Calculated results with some random noise added

cubic yttrium(III) oxide, oxygen–yttrium divacancy by approximate HSE06 (remark: the host may rearrange around v_O–v_Y(+2)) => transition level (+2/−1) below Ec 4.01 eV